Wherever a method is named below, the value is a machine-learned estimate of what it would give, not a calculation or measurement. Some random noise has been added.

Evaluating the segregation energy (final minus initial energy as the dopant leaves the semiconductor interior for the best interface site) for the Hf interstitial at the interface of Si(111) with an overlayer of Yb3Ge5 (remark: an idealized interface) with ML-estimated r2SCAN gives -0.7 eV.
The ML-estimated r2SCAN value of the segregation energy (best interface site versus semiconductor bulk, negative values favour pile-up) for the Pd_i defect at an interface site in the Ti2Ga3/Si(111) stack (remark: an idealized interface) is about -2.1 eV.
The ML-estimated r2SCAN prediction for the interface segregation energy of one Zn atom in place of a host Si atom placed at the Er-on-Si(111) interface (remark: an idealized interface) is -1.62 eV.
We report the ML-estimated r2SCAN minimum segregation energy (interface minus semiconductor interior, at the most favourable site) for C on the Si sublattice at an interface site in the ScCu (relaxed from COD 1523972)/Si(001) stack (remark: an idealized interface) as -1.7 eV.
For the Te-on-Si substitution at the boundary between Si(001) and a film of amorphous Si0.9Ge0.1O2 (remark: an idealized interface; a learned potential made the glass), the segregation energy per atom (most stable interface position minus a position inside the semiconductor) expected from ML-estimated r2SCAN is about -2.5 eV.
The solute segregation energy (energy with the dopant at its preferred interface site less that with it in the semiconductor) that ML-estimated r2SCAN assigns to substitutional Sn on the Si site at the buried interface of Ni2B-covered Si(001) (remark: an idealized interface) is -0.4 eV.
The value we adopt for the ML-estimated r2SCAN energy of segregation (dopant at the optimal interface site minus dopant in the semiconductor) of Co (hcp) on SiGe(110) with substitutional Be on the Si site at the interface (remark: an idealized interface) is about -1.0 eV.
Result for the Pd_i defect at the buried interface of Sc-covered Ge(001) (remark: an idealized interface), ML-estimated r2SCAN level, interface segregation energy: about -2.0 eV.
Within ML-estimated r2SCAN, the best-site segregation energy (interface minus semiconductor interior) for TiGe2 (C54) on Si(111) with one Cr atom in an interstitial position at the interface (remark: an idealized interface) comes to -1.88 eV.
Next is S substituting for Si at the plane of contact between Ru and SiGe(110) (remark: an idealized interface), where ML-estimated r2SCAN puts the segregation energy (negative when the best interface site is more stable than a site inside the semiconductor) at about -2.5 eV.
The value we adopt for the ML-estimated r2SCAN energy of segregation (dopant at the optimal interface site minus dopant in the semiconductor) of the B_i defect placed at the ZrOs (relaxed from COD 1523503)-on-Si(001) interface (remark: an idealized interface) is -3.3 eV.
Within the ML-estimated r2SCAN approximation, the minimum segregation energy (interface minus semiconductor interior, at the most favourable site) for the C49-TiSi2 (C49)/Ge(110) interface with one In atom in place of a host Ge atom (remark: an idealized interface) takes the value -0.9 eV.
Turning to interstitial vanadium at the interface that Si(001) forms with HfNi2Si2 (relaxed from COD 1539240) (remark: an idealized interface), the ML-estimated r2SCAN best-site segregation energy amounts to about -1.2 eV.
